## CGa23La6 (space group Fm-3m, #225)
ML-r²SCAN results
intrinsic resistivity at 300 K: 68 uOhm cm

## Sc3Ni6IO9F2 (space group I4mm)
ML-r²SCAN results
estimated band-gap energy: 1.58 eV

## Br4Li2Mg (space group Cmmm, #65), native Br interstitial
ML-r²SCAN with HSE06 band edges results
remark: further charges may be stable
(0/+1) CTL above the VBM: 2.34 eV

## AsGa8Mg7N25Zn16 (space group C2/c, #15)
ML-HSE results
estimated band-gap energy: 1.77 eV

## K3Mn4O21P3Ti4 (space group P-1, #2)
ML-r²SCAN+U results
remark: without LO-TO splitting
highest Γ-point phonon frequency: 1114 cm-1

## (H3O)S·5H2O (space group Pbcm)
ML-r²SCAN+rVV10 results
effective mass of electrons: 0.60 m0

## amorphous Hf74Ta17Si9 oxide
ML-r²SCAN with HSE06's shift results
remark: a learned potential made the glass; this method failed a lab check
estimated Tauc optical gap: 5.09 eV

## Ga2Mg6Ru (space group P-62m, #189)
ML-r²SCAN results
rigidity modulus: 33.6 GPa